Output of a DFT surrogate for known or invented materials (not first-principles results).

Nd5AsSe5 (001) surface [C2/m] | ML-DFT (PBEsol) | workfunction 3.60 eV
ScTaO4 [Pnc2], N atom occupying an O lattice site, in the growth that favours it most | ML-r²SCAN with HSE06 band edges (remark: further charges may be stable) | defect formation enthalpy with the Fermi energy at midgap 1.73 eV